amorphous Ni73Hf27 oxide by ML-r²SCAN with HSE06's shift (remark: a learned potential made the glass; this method failed a lab check) => estimated Tauc optical gap 4.36 eV
a-K₃₀.₃B₂₃.₈O₃₆.₃N₉.₇ by ML-r²SCAN with HSE06's shift (remark: a learned potential made the glass; this method failed a lab check) => estimated Tauc optical gap 4.44 eV
a-InGeSe (atomic ratio In:Ge:Se = 5:24:71) by ML-r²SCAN with HSE06's shift (remark: a learned potential made the glass; this method failed a lab check) => estimated Tauc optical gap 1.67 eV
amorphous Hf66Al29Sr5 oxynitride with 29% N by ML-r²SCAN with HSE06's shift (remark: a learned potential made the glass; this method failed a lab check) => estimated Tauc optical gap 3.87 eV